Properties predicted by machine learning for materials that may not exist (not simulated directly)

an ML model of a learned potential gives amorphous silicon yttrium aluminum oxynitride (Y/(Si+Y+Al) = 0.34, Al/(Si+Y+Al) = 0.21, N/(N+O) = 0.21) a density ρ of 3.67 g/cm^3.
ML-r2SCAN with HSE06 band edges predicts that NiSi on 4H-SiC(000-1) (remark: this method failed a lab check) has a φBn of 1.70 eV.
ML-r²SCAN predicts that amorphous Si43Te57 (remark: a learned potential made the glass) has an εs of 11.0.
ML-HSE06 predicts that a-Ga₀.₇La₀.₃Ox (remark: a learned potential made the glass) has a predicted bandgap with tail states of 4.57 eV.
ML-r2SCAN+rVV10 with HSE06 band edges predicts that ML h-BN contacted by PdBi₂ (remark: this method failed a lab check) has a φBn of 2.48 eV.
ML-r2SCAN+rVV10 predicts that the Li-Pd-In compound LiPdIn₄ (space group #140) has a shear modulus μ of 25.0 GPa.
ML-HSE06 predicts that amorphous Se56Al39Sc5 oxide (remark: a learned potential made the glass) has a predicted bandgap with tail states of 4.67 eV.
ML-r2SCAN with HSE06 band edges predicts that a lithium antisite on the tin site (Li_Sn) in LiSnO(AsO₄) (space group #15) (remark: further charges may be stable) has a (0/-) level relative to the valence band maximum of 1.90 eV.